Surrogate-model predictions

Q: What does ML-estimated HSE06 give for one Re atom in place of a host Ti atom as a nearest neighbour of the N-on-O substitution in anatase (TiO2)?
A: The E_B (neutral) is 2.25 eV.

Q: What does ML-estimated HSE06 give for Cd at a Ga site next to substitutional Mg on the Ga sublattice in zinc-blende GaAs?
A: The binding energy (positive if they attract) (Cd_Ga(-1) + Mg_Ga(-1) → Cd_Ga–Mg_Ga(-2)) is -0.3 eV.

Task: estimate the ML-estimated HSE06 result for the Ga_Si-N_Si complex in zinc-blende SiGe (space group F-43m) (an ordered alloy).
Answer: binding energy (positive if they attract) (Ga_Si(-1) + N_Si(0) → Ga_Si–N_Si(-1)) 0.16 eV

Task: estimate the ML-estimated HSE06 result for the Hf-on-Si substitution adjacent to O at a site normally held by Si in alpha-quartz SiO2 (space group P3221).
Answer: binding energy for Hf_Si(0) + O_Si(0) → Hf_Si–O_Si(0) 1.16 eV

Task: estimate the ML-estimated HSE06 result for scandium substituting for gallium next to an iron atom at an interstitial site in zinc-blende GaSb.
Answer: binding energy (attraction positive) for Sc_Ga(0) + Fe_i(+1) → Sc_Ga–Fe_i(+1) 0.14 eV

Q: What does ML-estimated HSE06 give for the Te_N-O_i complex in wurtzite GaN (space group P63mc)?
A: The complex binding energy with E_F at the conduction band's bottom is 1.47 eV.

Q: What does estimated HSE06 give for a single O interstitial as a nearest neighbour of the Ti_Sn substitutional defect in tetragonal rutile SnO2?
A: The binding energy (positive if they attract) (Ti_Sn(0) + O_i(-2) → Ti_Sn–O_i(-2)) is 0.41 eV.

Q: What does ML-HSE06 give for the nearest-neighbour configuration of Ca occupying one C site and P at a site normally held by C in 4H-SiC?
A: The binding energy with the Fermi level at the conduction band's bottom is 0.64 eV.

Task: estimate the ML-predicted HSE06 result for Cu at a site normally held by Zn and a single Ag atom replacing Zn side by side in wurtzite ZnO.
Answer: fixed-charge binding energy (q = +1) 0.25 eV

Task: estimate the ML-HSE06 result for a complex of N substituting for O and one Fe atom in an interstitial position at nearest-neighbour separation in HfZrO4 (space group Pc) (an ordered alloy).
Answer: complex binding energy, N_O(-1) + Fe_i(+1) → N_O–Fe_i(0) 0.53 eV

Task: estimate the ML-estimated HSE06 result for the 1NN complex of one W atom in place of a host Mo atom with Y substituting for Mo in molybdenite (MoS2) (space group P63/mmc).
Answer: defect-pair binding energy for W_Mo(0) + Y_Mo(-1) → W_Mo–Y_Mo(-1) -0.04 eV

Q: What does ML-HSE06 give for rhenium at a silicon site beside nitrogen on the silicon site in diamond cubic Si?
A: The complex binding energy with E_F at the valence band's top is 1.37 eV.

Q: What does estimated HSE06 give for the Cu_Si-Sn_Hf complex in hafnon, HfSiO4?
A: The binding energy for Cu_Si(+1) + Sn_Hf(0) → Cu_Si–Sn_Hf(+1) is 0.27 eV.

Task: estimate the surrogate HSE06 result for a complex of a Fe atom occupying a Hf site and interstitial Be in HfO2 (space group Pca21).
Answer: stabilization energy of the pair in Fe_Hf(+1) + Be_i(+2) → Fe_Hf–Be_i(+3) -0.12 eV

Q: What does estimated HSE06 give for a Co_i interstitial beside a nickel atom occupying an aluminum site in theta-Al2O3?
A: The binding energy (positive if they attract) (Ni_Al(-1) + Co_i(+1) → Ni_Al–Co_i(0)) is 1.07 eV.

Q: What does surrogate HSE06 give for C on the Sr site next to Y on the Sr site in tetragonal SrTiO3?
A: The energy lowering upon pairing, C_Sr(+3) + Y_Sr(+1) → C_Sr–Y_Sr(+4) is 0.06 eV.

Task: estimate the ML-HSE06 result for a Cl atom at an interstitial site beside an As atom occupying an Y site in bixbyite Y2O3.
Answer: pair binding energy (As_Y(+2) + Cl_i(+1) → As_Y–Cl_i(+3)) 0.23 eV

Task: estimate the ML-estimated HSE06 result for Al on In's site next to S on O's site in bixbyite In2O3.
Answer: reaction energy gain for Al_In(0) + S_O(+6) → Al_In–S_O(+6) 1.15 eV

Task: estimate the ML-estimated HSE06 result for the first-neighbour pair formed by the Hf-on-Zn substitution and substitutional Ga on the Zn site in zinc-blende ZnSe.
Answer: Fermi-level-dependent binding energy at the valence band's top -0.56 eV

Task: estimate the ML-predicted HSE06 result for substitutional Cl on the O site immediately neighbouring an interstitial N atom in rutile GeO2.
Answer: binding energy of the complex formed via Cl_O(+1) + N_i(+3) → Cl_O–N_i(+4) -1.03 eV

Task: estimate the ML-estimated HSE06 result for a complex of Si at a C site and a Cr_i interstitial in diamond (C).
Answer: Fermi-level-dependent binding energy at mid-gap 0.35 eV

Task: estimate the ML-HSE06 result for the first-neighbour pair formed by substitutional P on the Al site and the C interstitial in zinc-blende AlAs.
Answer: energy released by the reaction P_Al(0) + C_i(-1) → P_Al–C_i(-1) 1.78 eV

Task: estimate the ML-predicted HSE06 result for C occupying one N site next to N at an interstitial site in wurtzite AlN (space group P63mc).
Answer: complex binding energy with E_F at mid-gap 1.55 eV

Q: What does ML-predicted HSE06 give for the Mn interstitial and an extra C atom between lattice sites side by side in β-Ga2O3?
A: The energy lowering upon pairing, C_i(+1) + Mn_i(+2) → C_i–Mn_i(+3) is -0.37 eV.